ML estimates for materials that may not exist

We ran ML-r2SCAN meta-GGA on the Nb-Ni-Cu compound Nb₂NiCu (No. 11) and found that its ρλ product along the least favorable axis is 16 ×10⁻¹⁶ Ω m².
When VCuAgSnPb₃O₁₀ (No. 14) is calculated with ML-r2SCAN meta-GGA, the T_MF is 92 K.